# A fitted model's guesses for real and hypothetical materials

Formula, Method, Remark, Separation energy per unit area [J/m^2]
GaSiTe3 (2L), ML-r2SCAN+rVV10, this method failed a lab check, 0.271
Pd3Pb2Nb2 (2L), ML-r2SCAN+rVV10, this method failed a lab check, 0.452
bilayer PbAs2Te4, ML-r2SCAN+rVV10, this method failed a lab check, 0.342
AsTe2 (2L), ML-r2SCAN+rVV10, this method failed a lab check, 0.365
P2Te2Se (2L), ML-r2SCAN+rVV10, this method failed a lab check, 0.330
NiI2 (2L), ML-r2SCAN+rVV10, this method failed a lab check, 0.228
RhSe (2L), ML-r2SCAN+rVV10, this method failed a lab check, 0.541
SrBeP2S6 (2L), ML-r2SCAN+rVV10, this method failed a lab check, 0.236